CrSi4V (010) (C2/m) by ML-DFT (r2SCAN) => WF 4.27 eV